Estimated by a model fitted to DFT

Q: What does ML-estimated r2SCAN+rVV10 give for Pm-3m SrTiO3(110) on Pnma CaTiO3(100)?
A: The work of separation per unit area is 2.8 J/m².

Task: estimate the ML-estimated r2SCAN+rVV10 result for Ta<sub>2</sub>C (0001) grown on AlP (100) (remark: this method failed a lab check: work of separation).
Answer: work of separation per unit area 3.1 J/m²

Task: estimate the ML-estimated r2SCAN+rVV10 result for delafossite-type PdCoO<sub>2</sub> (01−12) with a Re (0001) overlayer (remark: this method has passed no lab check, and failed one on pairs that react).
Answer: interface separation energy 2.8 J/m²

Task: estimate the ML-estimated r2SCAN+rVV10 result for Tl (10-11) grown on SrAg<sub>5</sub> (10-10).
Answer: work of separation per unit area 1.3 J/m²

Q: What does ML-estimated r2SCAN+rVV10 give for Cmcm Y3Ge4(001) on Im-3m Fe(111)?
A: The work of separation per unit area is 3 J/m².

Task: estimate the ML-estimated r2SCAN+rVV10 result for V<sub>3</sub>S (100) grown on ZrB<sub>2</sub> (10-11).
Answer: work of separation per unit area 3.6 J/m²

Task: estimate the ML-estimated r2SCAN+rVV10 result for P63/mmc VP(10-10) on Im-3m K(110).
Answer: work of separation per unit area 0.9 J/m²

Q: What does ML-estimated r2SCAN+rVV10 give for Ta<sub>3</sub>B<sub>2</sub> (110) grown on FeAl<sub>6</sub> (100)?
A: The work of separation per unit area is 3.9 J/m².

Task: estimate the ML-estimated r2SCAN+rVV10 result for Cmcm ScSi(010) on Fd-3m ScNi2(110).
Answer: work of separation per unit area 3.4 J/m²

Q: What does ML-estimated r2SCAN+rVV10 give for KCl (110) grown on BaZnOS (110)?
A: The work of separation per unit area is 0.7 J/m².

Task: estimate the ML-estimated r2SCAN+rVV10 result for SrF<sub>2</sub> (111) grown on YVO<sub>4</sub> (100).
Answer: work of separation per unit area 0.9 J/m²

Q: What does ML-estimated r2SCAN+rVV10 give for Fm-3m Ag(100) on Fm-3m Ni(100)?
A: The work of separation per unit area is 2.9 J/m².